At the ML-HSE06+SOC level, the junction between In₀.₈₇₅Ga₀.₁₂₅As₀.₄₃₇₅Sb₀.₅₆₂₅ and InAs on CdS(001) (remark: this method failed a lab check) shows a valence-band offset (In₀.₈₇₅Ga₀.₁₂₅As₀.₄₃₇₅Sb₀.₅₆₂₅ minus InAs) of 0.62 eV.